# Values estimated by a neural network (not simulated directly)

crystal; space group; method; electronic contribution to the dielectric constant
Sb2Te2S; #160; ML-r²SCAN and r²SCAN+rVV10; 27.2